Machine-learning estimates for known or invented materials

Crystal, Space group, Functional, Remark, Predicted slope of E_g versus the natural logarithm of volume [eV]
TaSmO₄, C2/c, ML-r²SCAN, 4f levels left out, 0.33
EuThBi3P2S13, P42/mbc, ML-r2SCAN+rVV10, -, 0.55
Au₂BaGeSe₃S, P1, ML-r2SCAN+rVV10, -, 5.00
InYO₂S, P4mm, ML-r²SCAN, -, -7.36